Crystal; Symmetry; Theory; Remark; Result
amorphous S-As-Si (6 at.% As and 5 at.% Si, balance S); -; an ML model of a learned potential; -; mass per unit volume 2.04 g/cm3
Cu6Sn5(100) deposited on GaBO3(10-14); -; ML-r2SCAN+rVV10; this method failed a lab check; work per unit area to separate the interface into two free surfaces 0.61 J m⁻²
amorphous B0.679C0.321:H (16 at.% H, density 1.436 g/cm³); -; ML-r2SCAN meta-GGA; a learned potential made the glass; low-frequency dielectric constant 8.1
bilayer In2S5; -; ML-r2SCAN+rVV10; this method failed a lab check; energy per unit area required to separate the layers 0.380 J m⁻²
trigonal ordered ZnTe0.5S0.5; P3m1, no. 156; ML-r2SCAN+rVV10; -; predicted energy band gap 0.60 eV
triclinic C17H38N4O3; P1, no. 1; ML-r2SCAN+rVV10; -; bulk modulus B 12.8 GPa
In8Al23BP32; P-42m; ML-r2SCAN meta-GGA; -; elastic shear modulus 47.1 GPa
LaSc0.25Ga0.75O3–BaGe0.75Ti0.25O3 heterointerface, pseudomorphic on GdScO3(001); -; an ML model of a dielectric-dependent hybrid + spin-orbit coupling; this method failed a lab check; CBO (second layer relative to the first layer) -3.09 eV